Output of a DFT surrogate for known or invented materials

Zn3CdTe2S2 (R3m)
functional: ML-HSE06
estimated bandgap energy: 1.34 eV